Surrogate-model predictions

Interstitial H next to interstitial Ni in bixbyite In2O3 (Ia-3) was studied in ML-HSE06 (remark: shallow levels aren't counted), where its transition level ε(+2/+1) measured from the VBM equals 1.91 eV.
A nearest-neighbor O_{N}–Se_{O} pair in sinoite (Si2N2O) was studied in surrogate HSE06 (remark: shallow levels aren't counted), where its transition level ε(+2/+1) measured from the VBM equals 0.25 eV.
Within ML-predicted HSE06, a nearest-neighbor Na_{Hf}–Va_{O} pair in ferroelectric orthorhombic HfO2 is found to have an association energy (> 0 is attractive) for (Na_{Hf}-Va_{O})^{+2} formed from Na_{Hf}^{0} + Va_{O}^{+2} of 1.15 eV.
Within ML-estimated HSE06, a nearest-neighbor Lu_{Ga}–F_{i} pair in wurtzite GaN (P6_3mc) (remark: shallow levels aren't counted) is found to have a transition level ε(+1/0) measured from the VBM of 0.58 eV.
A nearest-neighbor Cl_{C}–Te_{Si} pair in zinc-blende SiC was studied in estimated HSE06, where its association energy (> 0 is attractive) for (Cl_{C}-Te_{Si})^{+5} formed from Cl_{C}^{+3} + Te_{Si}^{+2} equals -3.1 eV.
Within ML-HSE06, As on N's site next to Sn on Al's site in wurtzite AlN (P63mc) is found to have an association energy (> 0 is attractive) for (As_{N}-Sn_{Al})^{+4} formed from As_{N}^{+3} + Sn_{Al}^{+1} of -1.23 eV.
Within ML-HSE06, interstitial aluminum diffusion in zinc-blende ZnSe (neutral charge state) is found to have a migration barrier of 0.99 eV.
Within estimated HSE06, diffusion of oxygen-site carbon via oxygen vacancies in tetragonal ZrO2 (neutral charge state) is found to have a migration barrier of 1.53 eV.
A nearest-neighbor La_{Zr}–Ni_{i} pair in ZrSiO4 (I4_1/amd) was studied in estimated HSE06 (remark: shallow levels aren't counted), where its acceptor ionization energy (0/-1) equals 3.96 eV.
A nearest-neighbor As_{Si}–Fe_{i} pair in zinc-blende SiGe (F-43m) (compositionally ordered alloy) was studied in ML-predicted HSE06, where its association energy (> 0 is attractive) for neutral pair from neutral constituents equals 0.07 eV.
A nearest-neighbor Va_{N}–Fe_{i} pair in c-BN was studied in ML-estimated HSE06, where its association energy (> 0 is attractive) for (Va_{N}-Fe_{i})^{0} formed from Va_{N}^{0} + Fe_{i}^{0} equals 4.34 eV.
Within estimated HSE06, F on O's site next to interstitial Li in α-Al2O3 (R-3c) is found to have an association energy (> 0 is attractive) for neutral pair from neutral constituents of 2.5 eV.